Estimates for ideal, clean interfaces

| Crystal | Theory | Remark | Work of separation [J/m²] |
|---|---|---|---|
| W2B (101) (I4/mcm) on top of Cu2CdSiTe4 (110) (I-42m) | estimated r2SCAN+rVV10 | this method failed a lab check: work of separation | 2.41 |
| Pca21 ZrO2(100) on Pm-3m Sr3BiN(110) | estimated r2SCAN+rVV10 | - | 0.86 |
| Im-3m Na(100) on R-3m RbTmO2(10-11) | estimated r2SCAN+rVV10 | this method failed a lab check: work of separation | 0.51 |
| Mn2Au (001) (I4/mmm) on top of NaInS2 (10-11) (R-3m) | estimated r2SCAN+rVV10 | this method failed a lab check: work of separation | 1.37 |
| AuBr (001) (P42/ncm) on top of LiRhO2 (10-14) (R-3m) | estimated r2SCAN+rVV10 | - | 0.51 |
| NiAs (10-10) (P63/mmc) on top of CoSi (110) (P213) | estimated r2SCAN+rVV10 | - | 2.17 |
| Ta2Te3 (20-1) (C2/m) on top of Al (100) (Fm-3m) | estimated r2SCAN+rVV10 | - | 0.48 |
| V8N (110) (P42/mnm) on top of PbS (110) (Fm-3m) | estimated r2SCAN+rVV10 | this method failed a lab check: work of separation | 2.74 |
| I4/mcm Ni2B(101) on P63/mmc MoSe2(0001) | estimated r2SCAN+rVV10 | this method failed a lab check: work of separation | 1.07 |
| Pnma CoB(210) on Cmce KO(110) | estimated r2SCAN+rVV10 | this method failed a lab check: work of separation | 1.14 |
| Fm-3m Pt(110) on P-6m2 WC(10-11) | estimated r2SCAN+rVV10 | - | 5.08 |
| SrTl (110) (Pm-3m) on top of CaSnO3 (10-14) (R-3) | estimated r2SCAN+rVV10 | this method failed a lab check: work of separation | 1.34 |
| F-43m InSb(110) on R3m RbIO3(11-20) | estimated r2SCAN+rVV10 | - | 0.56 |
| Fd-3m YRh2(111) on Pnma Ni2Ge(001) | estimated r2SCAN+rVV10 | - | 3.55 |
| TaAs2 (20-1) (C2/m) on top of PdCoO2 (01-12) (R-3m) | estimated r2SCAN+rVV10 | - | 1.6 |
| ThSiO4 (110) (I41/amd) on top of CaO2 (001) (I4/mmm) | estimated r2SCAN+rVV10 | - | 1.13 |